Task: estimate the ML-hybrid DFT (HSE06) result for NbTa₃Ba₃K₂O₁₅ [C222₁, #20].
Answer: estimated E_gap 3.34 eV